Crystal	Method	Density [g/cm³]
amorphous Si0.69Al0.31O1.56N0.19	an ML model of a learned potential	2.5
amorphous Pt43Al38Sb19 oxide	an ML model of a learned potential	4.3
amorphous Se59S23Si9Ga9	an ML model of a learned potential	3.5
amorphous Si0.66Sc0.25Ti0.09O1.39N0.33	an ML model of a learned potential	2.8
amorphous Si0.49Mg0.47Ti0.04O1.02N0.34	an ML model of a learned potential	2.8
amorphous Se54Ge34Si12	an ML model of a learned potential	4.2
amorphous Si55Ta20Y14La11 oxide	an ML model of a learned potential	4.2
amorphous Ge21Sb8As7Se64	an ML model of a learned potential	4.2
amorphous Ti41Sc34Si25 oxide	an ML model of a learned potential	3.6
amorphous Si27Te47S26	an ML model of a learned potential	3.5
amorphous Si0.75Mg0.25O1.55N0.13	an ML model of a learned potential	2.4
amorphous Al2O3-Ta2O5-MgO (molar ratio 51.8:26.8:21.4)	an ML model of a learned potential	4.9